Estimated by a model fitted to DFT

| Compound | Functional | Remark | Work of separation W_sep [J m-2] |
|---|---|---|---|
| AgAlSe2(101)/BaZnO2(01-12) stack | surrogate r2SCAN+rVV10 | - | 1.65 |
| P63/mmc V2GaC(0001) on P63/mcm Ti5Si3(0001) | surrogate r2SCAN+rVV10 | - | 4.93 |
| P21/m Ir4Si5(10-1) on Fd-3m C(110) | surrogate r2SCAN+rVV10 | this method failed a lab check: work of separation | 3.73 |
| Ba2ZnSb2(110)/SrH2(100) stack | surrogate r2SCAN+rVV10 | - | 0.43 |